Neural-network predictions for real and hypothetical materials:

[ML-DFT (r2SCAN)] amorphous Fe67B12Ta21 (remark: a learned potential made the glass; the modulus is about 15% above a fully relaxed glass's): modulus of elasticity = 162 GPa
[ML-r²SCAN+rVV10] (Al₂O₃)₀.₇₀₈(Y₂O₃)₀.₁₄₂(SiO₂)₀.₁₁₃(P₂O₅)₀.₀₃₈ glass (remark: a learned potential made the glass): mass per unit volume = 3.43 g cm⁻³
[ML-DD-RSH-CAM] Si₃P₄ [P4̄3m], titanium on the silicon site (remark: further charges may be stable): (0/-1) defect level above the top of the valence band = 0.92 eV
[ML-r²SCAN+rVV10 with HSE06 band edges] single-layer SnS in contact with TiTe₂ (remark: this method failed a lab check): barrier height ΦBn = 1.72 eV
[ML-r²SCAN+rVV10] CuSr₂LiP₂ [Pmmn], (001) surface: γ_surf = 0.82 J/m²
[ML-DFT (r2SCAN)] Ac₄SrON₄ [I4/mmm]: estimated bandgap energy = 0.21 eV
[ML-DFT (r2SCAN)] Be₉Cu₂B [P4/nmm]: compression modulus = 144 GPa
[ML-r²SCANh] Ti3Ge2O10 [Cmm2]: high-frequency dielectric constant ε∞ = 5.34
[ML-DFT (r2SCAN)] Pd₅In₃ contact on AlGaAs₂(001): interfacial energy = 0.82 J/m²
[ML-r²SCAN+rVV10 with HSE06 band edges] TiC(100) [Fm3̄m]/Mg₂Sn(110) [Fm3̄m] interface (remark: this method failed a lab check): barrier height ΦBn = -0.01 eV
[ML-r²SCAN+rVV10 with HSE06 band edges] P6/mmm ThNi2(10-11) on P63mc IrC(10-10) (remark: this method failed a lab check): barrier height ΦBn = 1.03 eV
[ML-r²SCAN+rVV10 with HSE06 band edges] single-layer InSe in contact with Ir(111) (remark: this method failed a lab check): barrier height ΦBn = 0.55 eV
[ML-r²SCAN+U] Nb₁₁FeO₁₂ [I4/mmm]: estimated bandgap energy = 0.00 eV
[ML-r²SCAN+rVV10 with HSE06 band edges] Fd-3m YPt2(100) on Cm B4C(010) (remark: this method failed a lab check): barrier height ΦBn = 2.37 eV
[ML-DFT (r2SCAN)] Rh₃Co₂Fe₅ [I4₁/amd], Fe–Rh exchange defect, charge: 0: formation energy of a close antisite pair = 0.07 eV
[ML-r²SCAN+U] Ti4GeW2O15 [C2/c]: G-modulus = 82 GPa
[ML-r²SCAN+rVV10 with HSE06 band edges] I41/amd Sn(100) on F-43m MgTe(110) (remark: this method failed a lab check): barrier height ΦBn = 1.66 eV
[ML-DFT (r2SCAN)] Cd₂PdMg [P4/mmm]: estimated bandgap energy = 0.00 eV
[ML-r²SCANh] Zn₂Cs₂O₃ [P2₁/m]: formation enthalpy = -1.48 eV/atom
[ML-hybrid DFT (HSE06)] ZnSnAsF [P4/nmm], oxygen on the arsenic site (remark: further charges may be stable): (0/-1) defect level above the top of the valence band = 0.27 eV
[ML-DFT (r2SCAN)] K4Na3Li21Sb4O24 [R-3m]: hole effective mass = 3.4 m_0
[ML-r²SCAN+rVV10] Fm-3m YP(100) on P-6m2 WC(10-10) (remark: this method failed a lab check): work of interfacial separation = 1.90 J/m²
[ML-r²SCAN+rVV10 with HSE06 band edges] R-3m CdCl2(0001) on Fm-3m ScN(100): valence band discontinuity ΔEv (positive if higher in CdCl₂) = -4.45 eV
[ML-DFT (r2SCAN)] MnCdS₂ [Cm], T = 300 K: lattice contribution to thermal conductivity in the isotopically pure limit = 8.3 W/(m·K)